| Crystal | Symmetry | Method | Surface energy [J/m²] |
|---|---|---|---|
| FeGdCeGeO6(210) slab | No. 7 | ML-DFT (r2SCAN) | 1.0 |